Machine-learning estimates, not calculations

[ML-predicted HSE06] polar orthorhombic HfO2, Nb on Hf's site next to interstitial H: association energy for Nb_Hf(-3) + H_i(-1) → Nb_Hf–H_i(-4) = 0.17 eV
[ML-predicted r2SCAN] Al2O3, -2 state of the Fe_Al-V_Al pair, θ-phase: migration barrier = 2.8 eV
[ML-HSE06] 4H-SiC, nearest-neighbor pair of a Fe_i interstitial and a missing C atom (remark: shallow levels aren't counted): +3/+2 level, VBM-referenced = 0.2 eV
[ML-predicted HSE06] α-GaN, As_N-Sr_Ga pair: binding energy for all-neutral constituents = 0.32 eV
[ML-estimated HSE06] wurtzite ZnO, complex of a cadmium atom occupying a zinc site and a nitrogen interstitial (remark: shallow levels aren't counted): ε(+2/+1) above the valence band maximum = 0.47 eV
[estimated HSE06] baddeleyite (ZrO2), one Y atom in place of a host Zr atom directly beside the Ba_Zr substitutional defect: complex binding energy for total charge +2 = 0.42 eV